Estimated by a model fitted to DFT

{"compound": "4H-silicon carbide", "system": "Co_{Si}–B_{Si} complex", "method": "surrogate HSE06", "complex binding energy for B_{Si}^- + Co_{Si}^2- ⇌ (B_{Si}-Co_{Si})^3- (energy cost of separating the pair) [eV]": -0.76}
{"compound": "baddeleyite-type hafnia", "system": "Te_{O}–Ag_{Hf} complex", "method": "surrogate HSE06", "complex binding energy for Ag_{Hf}^+ + Te_{O}^6+ ⇌ (Ag_{Hf}-Te_{O})^7+ (energy cost of separating the pair) [eV]": 3.04}